tetragonal Zn₂Co(1 1 8) [I4₁/amd] by ML-r²SCAN -> γ_surf 1.36 J/m²
cubic Pd₃Se₄(1 0 0) [Fd3̄m] by ML-r²SCAN -> γ_surf 0.52 J/m²
orthorhombic Cd₃TeSe₂(1 1 0) [Cmc2₁] by ML-r²SCAN+rVV10 -> γ_surf 0.39 J/m²
orthorhombic Tl₃TaO₄(0 1 0) [Imm2] by ML-r²SCAN -> γ_surf 0.19 J/m²
tetragonal BaIr₂Ge₂(0 0 1) [I4/mmm] by ML-r²SCAN -> γ_surf 0.79 J/m²
monoclinic TaMn₄(1 1 1) [C2/m] by ML-r²SCAN -> γ_surf 2.13 J/m²
orthorhombic Zr₆MnRu₅(0 1 3) [Immm] by ML-r²SCAN -> γ_surf 2.40 J/m²
CsGdP4O12 [P21/c], (110) surface by ML-r²SCAN -> γ_surf 0.49 J/m²
tetragonal Sr₂BeSb₂(0 0 1) [I4̄2d] by ML-r²SCAN+rVV10 -> γ_surf 0.66 J/m²
monoclinic SrLa₃V₄O₁₂(0 0 1) [Pm] by ML-r²SCAN -> γ_surf 1.33 J/m²
tetragonal Mg₂SnSe₄(1 1 0) [P4₁22] by ML-r²SCAN+rVV10 -> γ_surf 0.54 J/m²
cubic SrCu₃Zr₄O₁₂(2 1 1) [Im3̄] by ML-r²SCAN+U+rVV10 -> γ_surf 1.77 J/m²
triclinic C₁₅H₁₁NO(1 0 2) [P1̄] by ML-r²SCAN+rVV10 -> γ_surf 0.13 J/m²
trigonal CdCa₂Sn₃Te₆(101̄0) [P3̄m1] by ML-r²SCAN+rVV10 -> γ_surf 0.45 J/m²
orthorhombic La₂Ni₂Au(1 1 4) [Immm] by ML-r²SCAN -> γ_surf 0.95 J/m²
Co3Zn5 [P4/mmm], (111) surface by ML-r²SCAN -> γ_surf 1.61 J/m²